Estimates, from a fitted model

For each compound: ML-estimated Young's modulus [GPa]; ML-estimated formation energy [eV/atom]; ML-estimated highest phonon frequency [THz]
C0.08Zr0.92 | 118, -0.26, 13
Fm3̄m Ti₀.₂₆V₀.₇₄Si | 286, -0.58, 14
Co₅Ge₂ | 182, -0.15, 8.8
Fm-3m Ti2GeN | 242, -1.26, 17
Ni₂₃P₆ | 189, -0.38, 12
Ti₆AlGaC₄ | 294, -0.86, 20
Nb2P3 | 258, -0.88, 13
Fm3̄m Re₀.₅₂Mo₀.₄₈C | 565, -0.12, 21
Si₀.₈Ge₀.₂O₂ | 88, -2.92, 35
Cd0.01Na0.7Co0.99O2 | 115, -1.46, 20
Hf₀.₇Zr₀.₃B₂ | 536, -1.10, 25
KCoAs | 42.9, -0.38, 9.4
Mg₀.₉₈OSr₀.₀₂ | 294, -3.11, 15
I4₁/a INa₀.₈₅Li₀.₁₅O₄ | 36.2, -0.71, 26
PrHf | 64, -0.06, 3.7
PrN₂ | 177, -1.03, 36
La₃BN | 99, -0.79, 15
MnP0.08Se0.92 | 53, -0.78, 8.4
GaCr₂Se | 109, -0.38, 8.7
InCuHgSe₃ | 51, -0.41, 6.7
MgGeCu2 | 117, -0.16, 8.2
Zr₀.₇₈Hf₀.₂₂B₂ | 519, -1.07, 24
Ta₀.₂Fe₀.₈ | 246, -0.10, 10
Pr₇Ni₄.₃₉Ge₃.₆₁In₆ | 94, -0.68, 6.5
Zr0.84Mo0.16O | 258, -2.81, 17
Ni0.97Cu0.03 | 214, -0.01, 9.0
Ti₂H₃C₂N₃ | 90, -0.60, 83
Cs₂SrO₁₂ | 20.3, -0.79, 38
Rb₂Hf₇Se₁₅ | 39.3, -1.51, 7.3
Tm0.92Sc0.08Bi2BrO4 | 93, -2.15, 17
Er₂SrDy₂O₇ | 182, -3.77, 20
Fm-3m Ti0.64V0.36C | 479, -0.83, 21